Q: What does ML-r²SCAN give for Al₁₀La₂₀Li₂Mg₃Ti₅ (space group C2)?
A: The interband imaginary permittivity ε″ at 5 eV is 5.16.

Q: What does ML-r²SCAN give for CaSr₄Zn₂ (space group R3̄m)?
A: The interband imaginary permittivity ε″ at 5 eV is 2.55.

Task: estimate the ML-r²SCAN result for Ga₄HfPd (space group Cmcm).
Answer: interband imaginary permittivity ε″ at 5 eV 8.5

Q: What does ML-r²SCAN give for GeHf₂PrSiY (space group I4̄m2)?
A: The interband imaginary permittivity ε″ at 5 eV is 8.7.

Q: What does ML-r2SCAN+rVV10 give for BaBiRhSb (space group P4/nmm)?
A: The interband imaginary permittivity ε″ at 5 eV is 6.82.

Task: estimate the ML-r²SCAN result for YCuMnGa2 (space group I-4m2).
Answer: interband imaginary permittivity ε″ at 5 eV 8.8

Q: What does ML-r²SCAN give for SiAu15 (space group P-6m2)?
A: The interband imaginary permittivity ε″ at 5 eV is 5.18.

Q: What does ML-r²SCAN give for Ag₇Cu₃IrLa₇Zr₁₄ (space group Cm)?
A: The interband imaginary permittivity ε″ at 5 eV is 6.39.

Task: estimate the ML-r²SCAN result for AlCuGaLa₄Pd₈Zn (space group P6₃/mcm).
Answer: interband imaginary permittivity ε″ at 5 eV 7.22

Q: What does ML-r²SCAN give for La2Au6Zn (space group P-3m1)?
A: The interband imaginary permittivity ε″ at 5 eV is 7.61.

Task: estimate the ML-r²SCAN result for Ca5Pd12Al7 (space group R-3m).
Answer: interband imaginary permittivity ε″ at 5 eV 4.85

Task: estimate the ML-r²SCAN result for Ir₁₂La₆Sc₃Si₈ (space group Pmn2₁).
Answer: interband imaginary permittivity ε″ at 5 eV 10.3

Task: estimate the ML-r²SCAN result for C₂In₂NbTi₃ (space group P3m1).
Answer: interband imaginary permittivity ε″ at 5 eV 13.2

Q: What does ML-r²SCAN give for Ag₃InSc₄ (space group R3̄m)?
A: The interband imaginary permittivity ε″ at 5 eV is 7.17.

Task: estimate the ML-r²SCAN result for Hf₂La₅Pt₆Rh₄Y₃ (space group C2/m).
Answer: interband imaginary permittivity ε″ at 5 eV 9.3

Q: What does ML-r²SCAN give for Sc5Ru4Ga (space group P4/mmm)?
A: The interband imaginary permittivity ε″ at 5 eV is 12.1.